# Neural-network predictions for materials that may not exist

compound & space group & theory & remark & result \\
\hline
Rh(111) on Fe$_{3}$C(010) & - & ML-r2SCAN+rVV10 & this method failed a lab check & work of separation (WoS) 5.03 J/m^2 \\
Zn$_{9}$Ga$_{4}$S$_{11}$ & Pm & ML-r2SCAN & - & elastic shear modulus 33.4 GPa \\